# Approximate values from a learned model for materials that may not exist (not calculations)

With ML-DFT (r2SCAN), we obtain for MnPd₉Sn₂ in #123 a Poisson coefficient of 0.360.
With ML-hybrid DFT (HSE06), we obtain for NaGaTe2 in I4/mcm an estimated minimum direct band gap of 1.24 eV.